Surrogate-model predictions

Formula & System & Method & E$_{bind}$ (positive if bound) for neutral pair from neutral constituents [eV] \\
\hline
4H-SiC & pair made of a substitutional zirconium impurity at the carbon site and a substitutional chlorine impurity at the carbon site & estimated HSE & 0.61 \\